SrSnO₂ (space group P2₁/m, #11) | ML-DFT-r2SCAN | electronic permittivity by r2SCAN 4.8
Zr₂InCu₂BiSe₃S₃ (space group P2₁/m, #11) | ML-HSEsol | electronic permittivity 10